Estimated by a model fitted to DFT

Within ML-predicted r2SCAN+rVV10, Ta<sub>3</sub>N<sub>5</sub>(001)/ScNiBi(110) is found to have a separation work of 1.85 J/m2.

Within ML-predicted r2SCAN+rVV10, Ag(110)/BiTi<sub>8</sub>O<sub>7</sub>(010) is found to have a separation work of 1.64 J/m2.

P-3m1 SrZn2P2(0001) on C2/c ZnSiO3(100) was studied in ML-predicted r2SCAN+rVV10, where its separation work equals 1.25 J/m2.

Within ML-predicted r2SCAN+rVV10, Fm-3m LaBi(100) on P63mc CdS(10-10) (remark: this method failed a lab check: work of separation) is found to have a separation work of 0.79 J/m2.

ferroelectric orthorhombic HfO<sub>2</sub>(100)/IrF<sub>3</sub>(10-14) was studied in ML-predicted r2SCAN+rVV10, where its separation work equals 2.47 J/m2.

Within ML-predicted r2SCAN+rVV10, Fm-3m Au(111) on Pm-3m Ti3AlC(100) is found to have a separation work of 3.15 J/m2.

Within ML-predicted r2SCAN+rVV10, P63/mmc Pt2B(10-10) on Pm-3m FeNi3(111) is found to have a separation work of 3.98 J/m2.

Within ML-predicted r2SCAN+rVV10, Ti<sub>5</sub>Si<sub>3</sub>(10-10)/LaZn(100) is found to have a separation work of 3.06 J/m2.

tetragonal HfO<sub>2</sub>(100)/AlGaAs<sub>2</sub>(100) [zincblende (110)] was studied in ML-predicted r2SCAN+rVV10, where its separation work equals 1.35 J/m2.

Within ML-predicted r2SCAN+rVV10, TiAl<sub>3</sub>(001)/LiGa(111) is found to have a separation work of 1.65 J/m2.

Within ML-predicted r2SCAN+rVV10, Pnma Sb2S3(100) on F-43m ZnSe(100) is found to have a separation work of 0.31 J/m2.

Within ML-predicted r2SCAN+rVV10, Ge(100)/cubic CsPbBr<sub>3</sub>(100) is found to have a separation work of 0.48 J/m2.